Approximate values from a learned model

With an ML model of a learned potential, we obtain for a-Sc-Ga-O-N (cation ratio Sc:Ga = 54:46, N/(N+O) = 0.37) a density of 4.20 g/cm³.
With an ML model of a learned potential, we obtain for amorphous Si68La24Y8 oxynitride with 6% N a density of 3.61 g/cm³.
Calculations on a-AlYGeOx (Al:Y:Ge = 44:29:27) with an ML model of a learned potential yield a density of 3.90 g/cm³.
Calculations on a-AlLaGeOx (Al:La:Ge = 58:24:18) with an ML model of a learned potential yield a density of 4.05 g/cm³.
With an ML model of a learned potential, we obtain for a-Ge–As–Sb (26 at.% Ge, 54 at.% As and 20 at.% Sb) a density of 5.15 g/cm³.
Calculations on amorphous Sb9In9Se82 with an ML model of a learned potential yield a density of 4.69 g/cm³.
Calculations on a-Si-Al-O-N (cation ratio Si:Al = 82:18, N/(N+O) = 0.37) with an ML model of a learned potential yield a density of 2.66 g/cm³.
With an ML model of a learned potential, we obtain for amorphous As73Al27 oxide a density of 3.29 g/cm³.
Calculations on amorphous Ge13As10Se29S48 with an ML model of a learned potential yield a density of 3.03 g/cm³.
With an ML model of a learned potential, we obtain for a-SiYTiOx (Si:Y:Ti = 80:13:7) a density of 2.55 g/cm³.
With an ML model of a learned potential, we obtain for amorphous Fe47Al31Mg22 oxide a density of 3.55 g/cm³.
With an ML model of a learned potential, we obtain for amorphous Mg36Si33Al31 oxide a density of 2.68 g/cm³.
With an ML model of a learned potential, we obtain for a-SiTiYOx (Si:Ti:Y = 49:44:7) a density of 3.11 g/cm³.
With an ML model of a learned potential, we obtain for amorphous Al46Si46Ti8 oxynitride with 6% N a density of 2.60 g/cm³.
Calculations on amorphous La46As41Sc13 oxide with an ML model of a learned potential yield a density of 5.07 g/cm³.
Calculations on amorphous La47Si29Al24 oxide with an ML model of a learned potential yield a density of 4.58 g/cm³.
With an ML model of a learned potential, we obtain for a-Sr-Si-Ti-O-N (cation ratio Sr:Si:Ti = 56:36:8, N/(N+O) = 0.27) a density of 3.90 g/cm³.
With an ML model of a learned potential, we obtain for amorphous Al57Si32Sc11 oxide a density of 2.74 g/cm³.
With an ML model of a learned potential, we obtain for amorphous Se70Mg30 oxynitride with 18% N a density of 3.69 g/cm³.
With an ML model of a learned potential, we obtain for a-Mg-Ta-Sr-O-N (cation ratio Mg:Ta:Sr = 47:37:16, N/(N+O) = 0.2) a density of 5.56 g/cm³.
Calculations on a-Ga–Ge–Te–Se (12 at.% Ga, 18 at.% Ge, 32 at.% Te and 38 at.% Se) with an ML model of a learned potential yield a density of 4.81 g/cm³.
Calculations on amorphous Ge91Y9 oxide with an ML model of a learned potential yield a density of 3.39 g/cm³.
With an ML model of a learned potential, we obtain for a-AlMgOx (Al:Mg = 84:16) a density of 2.90 g/cm³.
With an ML model of a learned potential, we obtain for a-AlSiOx (Al:Si = 76:24) a density of 2.76 g/cm³.